Machine-learning estimates, not calculations

Formula & Functional & Remark & W_sep [J/m²] \\
\hline
CuAl2-type Ta2Si(112)/Tl(0001) interface & estimated r²SCAN+rVV10 & this method has passed no lab check, and failed one on pairs that react & 1.8 \\
hexagonal LiPd(0001)/A15 W(110) stack & estimated r²SCAN+rVV10 & - & 4.1 \\
cubic NaBr(100)/trigonal MgI2(01-11) stack & estimated r²SCAN+rVV10 & - & 0.3 \\
cubic LiZn(111)/hexagonal Cr2AlC(0001) stack & estimated r²SCAN+rVV10 & - & 2.8 \\
cubic LaZn(111)/pyrite-type PdSb2(111) stack & estimated r²SCAN+rVV10 & - & 2.9 \\
rutile-type SnO2(110)/Y(0001) interface & estimated r²SCAN+rVV10 & this method failed a lab check: a work of adhesion's change between two substrates & 5.7 \\
hexagonal Tc(0001)/tetragonal BaNb7O9(001) stack & estimated r²SCAN+rVV10 & - & 1.8 \\
fluorite-type PtIn2(110)/tetragonal CdZnTe2(112) [zincblende (110)] stack & estimated r²SCAN+rVV10 & this method failed a lab check: work of separation & 1 \\
body-centered cubic K(100)/cubic TiIr3(100) stack & estimated r²SCAN+rVV10 & - & 1.6 \\
P63/mmc V2AlC(0001) on Pm-3m SrTl(111) & estimated r²SCAN+rVV10 & - & 2.7 \\
cubic TmAu(111)/tetragonal NbPd3(101) stack & estimated r²SCAN+rVV10 & - & 3.6 \\
α-Co2Si(100)/orthorhombic Ca2Si(001) stack & estimated r²SCAN+rVV10 & this method failed a lab check: work of separation & 2.7 \\
orthorhombic Fe3Al2Si4(010)/cubic Sc3InN(110) stack & estimated r²SCAN+rVV10 & - & 2.8 \\
L12 PaIr3(111)/B2 HoHg(111) stack & estimated r²SCAN+rVV10 & - & 3.3 \\
tetragonal Zr2Ni(110)/half-Heusler TmNiSb(100) stack & estimated r²SCAN+rVV10 & this method failed a lab check: work of separation & 3.1 \\
Pnma PtSi(011) on C2 Ni5Ge3(110) & estimated r²SCAN+rVV10 & - & 3 \\
NaCl-type PaAs(100)/tetragonal NbP(001) stack & estimated r²SCAN+rVV10 & - & 3.4 \\
fluorite-type NiSi2(110)/CuZn(110) interface & estimated r²SCAN+rVV10 & this method has passed no lab check, and failed one on pairs that react & 2.7 \\
I4/m Ti5Te4(100) on P6/mmm BaAg5(0001) & estimated r²SCAN+rVV10 & - & 0.7 \\
tetragonal CoSn2(101)/orthorhombic P2O5(100) stack & estimated r²SCAN+rVV10 & this method failed a lab check: work of separation & 0.2 \\
hexagonal MoP(10-11)/cubic Ar(110) stack & estimated r²SCAN+rVV10 & this method failed a lab check: work of separation & 0.3 \\
bcc Cr(100)/CuAu-type NbIr(110) stack & estimated r²SCAN+rVV10 & - & 4.3 \\
rhombohedral BaSiF6(10-10)/cubic KCl(100) stack & estimated r²SCAN+rVV10 & - & 0.2 \\
orthorhombic Cu2SnTe3(121)/cubic BaMoO3(111) stack & estimated r²SCAN+rVV10 & - & 1.8 \\
Sn-terminated orthorhombic perovskite-type CaSnO3(010)/AgMg(110) interface & estimated r²SCAN+rVV10 & this method failed a lab check: a work of adhesion's change between two substrates & 2.1 \\
SnSe(100) (Pnma)/chalcopyrite AgInTe2(110) stack & estimated r²SCAN+rVV10 & - & 0.3 \\
F-43m ZnSe(110) on R-3c AlF3(11-20) & estimated r²SCAN+rVV10 & - & 0.5 \\
body-centered cubic Mo(100)/orthorhombic Ca2Ge(011) stack & estimated r²SCAN+rVV10 & this method failed a lab check: work of separation & 2.1 \\
Fd-3m Lu2Sn2O7(110) on P42/nmc HfO2(100) & estimated r²SCAN+rVV10 & - & 2 \\
Ti-terminated 211 MAX-type Ti2GaC(0001)/Ni(001) interface & estimated r²SCAN+rVV10 & this method has passed no lab check, and failed one on pairs that react & 5.4 \\
sinoite-type Si2N2O(110)/Mo(110) interface & estimated r²SCAN+rVV10 & this method failed its lab check & 2.5 \\
hexagonal TiB2(10-12)/cubic AlSb(100) stack & estimated r²SCAN+rVV10 & this method failed a lab check: work of separation & 2.6 \\